Estimates, from a fitted model

# ML-estimated thermal conductivity [W/(m K)]
niobium nickel antimonide (NbNiSb2) (P4/nmm): 14.8
Li2YEr0.2Lu0.8F8: 3.89
iron boride (Fe12B5): 22.6
Zn3Si2Te6: 2.13
P6_3/m LaBr2.55Cl0.45: 0.94
cadmium bromide (CdBr): 1.11
GdBa4B3O10: 1.52
NaBr0.97F0.03: 2.21